Surrogate-model predictions for materials that may not exist (not simulated directly):

Crystal  Space group  Method  Interband imaginary permittivity ε″ at 0.5 eV
SrAu10Sn  Pmmm  ML-r2SCAN  88
V3Pt4Mo4  C2/m  ML-r2SCAN  115
orthorhombic Ru<sub>5</sub>Nb<sub>2</sub>HfSi<sub>2</sub>  Cmmm, orthorhombic  ML-r2SCAN  22.1
orthorhombic Ag<sub>4</sub>YCa  Cmmm, orthorhombic  ML-r2SCAN  26.3
tetragonal Pt<sub>2</sub>Nb<sub>2</sub>Ca  I4/mmm, tetragonal  ML-r2SCAN  39.5
orthorhombic AuGa<sub>2</sub>Ag<sub>2</sub>  Pmmn, orthorhombic  ML-r2SCAN  90
tetragonal Au<sub>2</sub>TaSn  P4/mmm, tetragonal  ML-r2SCAN  45.3
orthorhombic IrTmAs  Pnma, orthorhombic  ML-r2SCAN  23.8
MoSn3As6  P-1  ML-r2SCAN+rVV10  23.7
orthorhombic Pd<sub>8</sub>Mo<sub>2</sub>As  Immm, orthorhombic  ML-r2SCAN  65
monoclinic LaAu<sub>2</sub>Pd<sub>8</sub>  C2/m, monoclinic  ML-r2SCAN  72
cubic Cd<sub>2</sub>HfSc  Fm-3m, cubic  ML-r2SCAN  34.0
orthorhombic GaZn<sub>5</sub>Mn<sub>2</sub>  Pbam, orthorhombic  ML-r2SCAN  56
orthorhombic YB<sub>2</sub>C<sub>4</sub>  Ibam, orthorhombic  ML-r2SCAN  14.7
orthorhombic Cr<sub>2</sub>N  Pnma, orthorhombic  ML-r2SCAN  34.5
La3Pt4Sn4  Immm  ML-r2SCAN  62
monoclinic CuLa<sub>4</sub>AsSe<sub>2</sub>  P2/m, monoclinic  ML-r2SCAN+rVV10  41.6
tetragonal Te<sub>2</sub>SrAl<sub>4</sub>Sn<sub>3</sub>  P-4m2, tetragonal  ML-r2SCAN  16.2
monoclinic AgCaBa  P2<sub>1</sub>/c, monoclinic  ML-r2SCAN  68
hexagonal Au<sub>2</sub>CuNiSr<sub>2</sub>  P-6m2, hexagonal  ML-r2SCAN  25.2
tetragonal CoMnY<sub>2</sub>Sr  P4/mmm, tetragonal  ML-r2SCAN  39.4
tetragonal Zn<sub>7</sub>NiY<sub>2</sub>  P-4m2, tetragonal  ML-r2SCAN  105
cubic Ta<sub>4</sub>Sb<sub>2</sub>As<sub>2</sub>Se<sub>7</sub>  Fm-3m, cubic  ML-r2SCAN  37.1
cubic Rh<sub>3</sub>HfB  Pm-3m, cubic  ML-r2SCAN  26.0
U3Cu20Sn6  Fm-3m  ML-r2SCAN  91
monoclinic PdTlSi  P2<sub>1</sub>/c, monoclinic  ML-r2SCAN  59
hexagonal In<sub>3</sub>AgPd<sub>2</sub>La<sub>3</sub>  P-62m, hexagonal  ML-r2SCAN  37.6
Sc4IrPt2  R-3m  ML-r2SCAN  23.6
CuPt  Pmma  ML-r2SCAN  61
orthorhombic Zn<sub>3</sub>PtSr<sub>2</sub>Ge<sub>4</sub>  Fmm2, orthorhombic  ML-r2SCAN  80
hexagonal Cr<sub>3</sub>ScAs<sub>3</sub>  P6<sub>3</sub>/mmc, hexagonal  ML-r2SCAN+rVV10  35.6
Y4Si3B9Ru4  P2/m  ML-r2SCAN  37.0